Predictions of a model fitted to DFT for materials that may not exist (not calculations).

crystal	symmetry	system	functional	remark	result
Y2Mo2O	C2/m, monoclinic	(20-1) surface plane	ML-RPBE	-	RPBE adsorption energy of H -0.69 eV
SiSe2	Ibam	O on Se's site	an ML model of the study of a defect (r2SCAN+rVV10, against HSE06's band edges)	further charges may be stable	ΔH_f of the defect at E_F = E_VBM + E_g/2 in its most favorable growth limit 1.03 eV
Ba2Y(CO3)2F3	Pbcn, orthorhombic	-	ML-DFT-HSE06	-	high-frequency dielectric constant 2.66
crystalline ZrMoC2/a-ZrO2	-	-	ML-DFT-r2SCAN	a learned potential made the glass	unrelaxed W_sep 2.01 J/m²
FeAu4Ca	P4/mmm	-	ML-DFT-r2SCAN	-	ΔH_f -0.33 eV atom⁻¹
Ba2O	P4/nmm, tetragonal	-	ML-DFT-r2SCAN	-	B_0 17.0 GPa
monolayer TiS3 on Cu(100)	-	-	ML-r2SCAN+rVV10 with HSE06 band edges	this method failed a lab check	Schottky barrier Φ_n 0.20 eV
Cs2Sn3Bi3F25	Ccc2, orthorhombic	-	ML-DFT-HSE06	-	predicted band gap 3.35 eV
SrZrxSn1−xO3 (x = 0.5)/KxAg1−xNbO3 (x = 0.5) heterostructure (substrate: BiGa0.75Sc0.25O3(001))	-	-	an ML model of a dielectric-dependent hybrid + spin-orbit coupling	this method failed a lab check	valence band step from K0.5Ag0.5NbO3 to SrZr0.5Sn0.5O3 -1.13 eV
Ca6Cu3Ir4Pt2	P-43m, cubic	-	ML-DFT-r2SCAN	-	predicted band gap 0.00 eV
Sr2IrTaO6	P2/c	(011) surface	ML-DFT-r2SCAN	-	valence band maximum below the vacuum level 3.31 eV
a-B0.76N0.24 (mass density 2.529 g cm⁻³)	-	-	ML-r2SCAN+rVV10	a learned potential made the glass	ΔE_f -0.29 eV atom⁻¹
amorphous Al91Zr9 oxide	-	-	ML-r2SCAN+rVV10	a learned potential made the glass	Young's modulus E 160 GPa
Mg3Zn2Si	Fd-3m	-	ML-DFT-r2SCAN	-	plasma frequency ω_p 4.07 eV
ordered ZnTe0.75S0.25	P-43m, cubic	pair of Te_Zn and Zn_Te antisite defects, charge: 0	ML-r2SCAN+rVV10	-	formation energy of a pair of neighbouring anti-site defects 4.89 eV
Li2Ca2Cr3O10	I4/mmm, tetragonal	(112) surface plane	ML-DFT-r2SCAN	-	E_vac − E_F 5.08 eV
WPd2	Immm, orthorhombic	-	ML-DFT-r2SCAN	-	electron-phonon resistivity at 300 K 12.6 μΩ cm
ZrVSi on AlGaN2(000-1)	-	-	ML-DFT-r2SCAN	-	interfacial energy per unit area (γ_int) 0.38 J/m²
amorphous Hf83Ba17 oxynitride with 50% N	-	-	ML-r2SCAN with HSE06's shift	a learned potential made the glass; this method failed a lab check	predicted optical band gap (Tauc) 3.18 eV
PtTe2/GaAs (110) interface	-	-	ML-DFT-r2SCAN	-	interfacial energy per unit area (γ_int) 0.64 J/m²
PdGa (100) (P2_13) with a HoRh (110) (Pm-3m) overlayer	-	-	ML-r2SCAN+rVV10	this method failed a lab check	work of separation W_sep 2.71 J/m²
scheelite-type BaWO4 (001) covered by Ca (111)	-	-	ML-r2SCAN+rVV10	this method failed a lab check	work of separation W_sep 0.87 J/m²
CrAuF4	P-1	(011) surface, from the bulk band edges	ML-DFT-HSE06	-	valence band maximum below the vacuum level 7.60 eV
crystalline RuZrC2/a-HfSiO4	-	-	ML-DFT-r2SCAN	a learned potential made the glass	unrelaxed W_sep 1.21 J/m²